Surrogate-model predictions

## MgAl2O4 (100) (Fd-3m) on AgLaOS (102) (P4/nmm)
surrogate r2SCAN+rVV10 results
work of separation: 1.74 J/m²

## HoTl (100) (Pm-3m) on IrP3 (100) (Im-3)
surrogate r2SCAN+rVV10 results
remark: this method failed a lab check: work of separation
work of separation: 3.71 J/m²

## P63/mmc PtSn(10-10) on P4/mmm K2PdCl4(100)
surrogate r2SCAN+rVV10 results
remark: this method failed a lab check: work of separation
work of separation: 0.36 J/m²

## Ir (001)–Ta3N5 (110) interface
surrogate r2SCAN+rVV10 results
remark: this method failed its lab check
work of separation: 2.49 J/m²

## Fe3Al (100) (Fm-3m) on SrHfO3 (010) (Pnma)
surrogate r2SCAN+rVV10 results
remark: this method failed a lab check: work of separation
work of separation: 2.03 J/m²

## PdSb2 (100) (Pa-3) on PrH2 (111) (Fm-3m)
surrogate r2SCAN+rVV10 results
work of separation: 1.34 J/m²

## CoSi2 (111) (Fm-3m) on GaP (110) (F-43m)
surrogate r2SCAN+rVV10 results
remark: this method failed a lab check: work of separation
work of separation: 1.45 J/m²

## Co (100) (Fm-3m) on Xe (111) (Fm-3m)
surrogate r2SCAN+rVV10 results
remark: this method failed a lab check: work of separation
work of separation: 0.16 J/m²

## I41md NbP(001) on Cmcm CaAg(010)
surrogate r2SCAN+rVV10 results
work of separation: 2 J/m²

## La(001) on Ta-ended Ta2B(001) (CuAl2 structure)
surrogate r2SCAN+rVV10 results
remark: this method has passed no lab check, and failed one on pairs that react
work of separation: 2.46 J/m²

## PdTe (0001) (P6_3/mmc) on PdAs2 (111) (Pa-3)
surrogate r2SCAN+rVV10 results
work of separation: 2.23 J/m²

## HfRu (100) (Pm-3m) on Co2FeGa (100) (Fm-3m)
surrogate r2SCAN+rVV10 results
work of separation: 4.73 J/m²

## PtSi (101) (Pnma) on Zr (10-10) (P6_3/mmc)
surrogate r2SCAN+rVV10 results
work of separation: 4.06 J/m²

## YIr2 (111) (Fd-3m) on LaMg2 (111) (Fd-3m)
surrogate r2SCAN+rVV10 results
work of separation: 3.29 J/m²

## Gd2Ti2O7 (110) (Fd-3m) on BaSiF6 (10-10) (R-3m)
surrogate r2SCAN+rVV10 results
work of separation: 0.48 J/m²

## Nd (0001) (P6_3/mmc) on GaN (110) (F-43m)
surrogate r2SCAN+rVV10 results
remark: this method failed a lab check: work of separation
work of separation: 2.61 J/m²

## CoSi (111) (P2_13) on ThTe (111) (Pm-3m)
surrogate r2SCAN+rVV10 results
work of separation: 3.16 J/m²

## V3S (110) (I-42m) on YB6 (110) (Pm-3m)
surrogate r2SCAN+rVV10 results
work of separation: 2.77 J/m²

## ZrGe (110) (Pnma) on SrZn2P2 (10-11) (P-3m1)
surrogate r2SCAN+rVV10 results
remark: this method failed a lab check: work of separation
work of separation: 0.95 J/m²

## BaSrTi2O6 (110) (I4mm) [perovskite (100)] on Rb2Se3 (010) (Cmc2_1)
surrogate r2SCAN+rVV10 results
work of separation: 0.75 J/m²

## Pt2Ge3 (100) (Pnma) on MgB2 (0001) (P6/mmm)
surrogate r2SCAN+rVV10 results
work of separation: 2.94 J/m²

## I4/mmm WSi2(001) on P2/c GdTaO4(010)
surrogate r2SCAN+rVV10 results
remark: this method failed a lab check: work of separation
work of separation: 1.54 J/m²

## HfGe2 (021) (Cmcm) on YGa2 (11-20) (P6/mmm)
surrogate r2SCAN+rVV10 results
work of separation: 2.05 J/m²

## P63mc ZnS(0001)A on P-3m1 MgBr2(0001)
surrogate r2SCAN+rVV10 results
work of separation: 0.13 J/m²

## Fe4N (110) (Pm-3m) on CeO2 (110) (Fm-3m)
surrogate r2SCAN+rVV10 results
remark: this method failed a lab check: work of separation
work of separation: 3.16 J/m²

## Pm-3n Cr3Si(100) on Cmce Ga(001)
surrogate r2SCAN+rVV10 results
work of separation: 3.14 J/m²

## ScS (100) (Fm-3m) on Ba2CaWO6 (001) (I4/m)
surrogate r2SCAN+rVV10 results
remark: this method failed a lab check: work of separation
work of separation: 0.97 J/m²

## Pnnm CuSe2(101) on F-43m CdSe(110)
surrogate r2SCAN+rVV10 results
remark: this method failed a lab check: work of separation
work of separation: 0.37 J/m²

## Pm-3m CoGa(110) on P-43m Cu3TaTe4(110)
surrogate r2SCAN+rVV10 results
remark: this method failed a lab check: work of separation
work of separation: 1.05 J/m²

## TiAl (101)–Ti-terminated PbTiO3 (100) interface
surrogate r2SCAN+rVV10 results
remark: this method failed a lab check: a work of adhesion's change between two substrates
work of separation: 2.16 J/m²

## HfIr3 (100) (Pm-3m) on ZrO2 (110) (Fm-3m)
surrogate r2SCAN+rVV10 results
remark: this method failed a lab check: work of separation
work of separation: 2.26 J/m²

## SrTiO3 (100) (Pm-3m) on InGaP2 (001) (P-4m2) [zincblende (100)]
surrogate r2SCAN+rVV10 results
work of separation: 1.41 J/m²